# Surrogate-model predictions for real and hypothetical materials (not calculations)

ordered Mg0.9375Zn0.0625S (P-42m)
functional: ML-r2SCAN shifted to the HSE06 gap
ordinary index n_o at 589 nm (E ⊥ c): 2.04

Cu4SiP8 (I41/a)
functional: ML-r2SCAN shifted to the HSE06 gap
ordinary index n_o at 589 nm (E ⊥ c): 4.22

Rb2ThBr2Cl4 (I4/mmm)
functional: ML-r2SCAN shifted to the HSE06 gap + spin-orbit coupling
ordinary index n_o at 589 nm (E ⊥ c): 1.73

Tl2CaCr2O8 (R-3m)
functional: ML-r2SCAN shifted to the HSE06 gap
ordinary index n_o at 589 nm (E ⊥ c): 2.32

Y3AgUS6 (R-3c)
functional: ML-r2SCAN+rVV10 shifted to the HSE06 gap
ordinary index n_o at 589 nm (E ⊥ c): 2.70

Rb4OI2 (I4/mmm)
functional: ML-r2SCAN+rVV10 shifted to the HSE06 gap
ordinary index n_o at 589 nm (E ⊥ c): 1.73

Rb4US5 (I4/m)
functional: ML-r2SCAN shifted to the HSE06 gap + spin-orbit coupling
ordinary index n_o at 589 nm (E ⊥ c): 2.52

Cs4PtSe (P4/mmm)
functional: ML-r2SCAN shifted to the HSE06 gap
ordinary index n_o at 589 nm (E ⊥ c): 2.23

Rb2GaPu3O12 (R-3m)
functional: ML-r2SCAN shifted to the HSE06 gap
ordinary index n_o at 589 nm (E ⊥ c): 2.42

Ru4Pb8O15 (R3)
functional: ML-r2SCAN+U shifted to the HSE06 gap
ordinary index n_o at 589 nm (E ⊥ c): 2.90

Rb2TiTeO6 (R3)
functional: ML-r2SCAN shifted to the HSE06 gap
ordinary index n_o at 589 nm (E ⊥ c): 1.93

ordered Sr2NBr0.8Cl0.2 (R-3m)
functional: ML-r2SCAN shifted to the HSE06 gap
ordinary index n_o at 589 nm (E ⊥ c): 2.19

K2ThI2Cl4 (I4/mmm)
functional: ML-r2SCAN+rVV10 shifted to the HSE06 gap
ordinary index n_o at 589 nm (E ⊥ c): 1.80

AcAlTeO6 (P-31c)
functional: ML-r2SCAN shifted to the HSE06 gap
ordinary index n_o at 589 nm (E ⊥ c): 1.83

SrBi4Ti4O15 (I4/mmm)
functional: ML-r2SCAN shifted to the HSE06 gap + spin-orbit coupling
ordinary index n_o at 589 nm (E ⊥ c): 2.63

CsAgMgS2 (I-4m2)
functional: ML-r2SCAN+rVV10 shifted to the HSE06 gap
ordinary index n_o at 589 nm (E ⊥ c): 2.23

Rb2CuF6 (P42/mnm)
functional: ML-r2SCAN+U shifted to the HSE06 gap
ordinary index n_o at 589 nm (E ⊥ c): 1.79

Na2KCeBr6 (R3)
functional: ML-r2SCAN+U shifted to the HSE06 gap
ordinary index n_o at 589 nm (E ⊥ c): 1.64

MnFe3Sn2(PO4)6 (R3)
functional: ML-r2SCAN+U shifted to the HSE06 gap
ordinary index n_o at 589 nm (E ⊥ c): 1.87

TlAu3As2 (P-3m1)
functional: ML-r2SCAN+rVV10 shifted to the HSE06 gap
ordinary index n_o at 589 nm (E ⊥ c): 4.86

Cs2IrCl2I4 (I4/mmm)
functional: ML-r2SCAN+rVV10 shifted to the HSE06 gap
ordinary index n_o at 589 nm (E ⊥ c): 2.14

NaAg2SmBr6 (R3)
functional: ML-r2SCAN+rVV10 shifted to the HSE06 gap
ordinary index n_o at 589 nm (E ⊥ c): 1.99

Al3GdSe6 (R-3)
functional: ML-r2SCAN shifted to the HSE06 gap
ordinary index n_o at 589 nm (E ⊥ c): 2.76

Sr3AlHfTaO9 (P3c1)
functional: ML-r2SCAN shifted to the HSE06 gap
ordinary index n_o at 589 nm (E ⊥ c): 2.00